Task: estimate the ML-DFT (r2SCAN) result for amorphous Fe64B24Al12 (remark: a learned potential made the glass).
Answer: energy of formation 0.0 eV atom⁻¹